Q: What does ML-HSE06 + spin-orbit coupling give for the In0.6875Al0.125Ga0.1875As/InP heterojunction (substrate: GaSb(110)) (remark: this method failed a lab check)?
A: The band offset VBM(first layer) − VBM(second layer) is 0.29 eV.

Q: What does ML-r2SCAN with HSE06 band edges give for IrTe2 on AlGaSb2(001) (remark: this method failed a lab check)?
A: The electron barrier height is 0.59 eV.

Q: What does ML-HSE06 give for tetragonal As2 S3 Sc6 Si1 in P4/m, No. 83?
A: The estimated band gap is 0.00 eV.

Task: estimate the ML-r2SCAN result for Zr/AlSb(001).
Answer: interfacial energy σ -0.38 J/m^2